Mg$_8$Mn$_2$NbRhN$_9$ (space group R3m, No. 160); ML-r²SCAN; rms Fermi velocity 2.83 ×10⁵ m/s
TbMg$_3$SiAu$_2$ (space group C2/m, No. 12); ML-r²SCAN; rms Fermi velocity 6.22 ×10⁵ m/s
RhRe2Ni8 (space group C2/m); ML-r²SCAN; rms Fermi velocity 1.88 ×10⁵ m/s
Y$_3$IrAl$_5$ (space group P$\bar{6}$2m, No. 189); ML-r²SCAN; rms Fermi velocity 4.60 ×10⁵ m/s
LiGdSn$_3$PdAu (space group C2, No. 5); ML-r²SCAN; rms Fermi velocity 5.39 ×10⁵ m/s
BaYbFe$_2$Sb$_6$Ir$_4$ (space group P$\bar{4}$m2, No. 115); ML-r²SCAN; rms Fermi velocity 2.10 ×10⁵ m/s
La$_5$Sr (space group P4/mmm, No. 123); ML-r²SCAN; rms Fermi velocity 3.11 ×10⁵ m/s
Zr3Nb3Al3Pd (space group I4mm); ML-r²SCAN; rms Fermi velocity 3.10 ×10⁵ m/s